Typical ML-estimated formation enthalpy of Ti<sub>5</sub>Cr (Cmmm): -0.02 eV atom⁻¹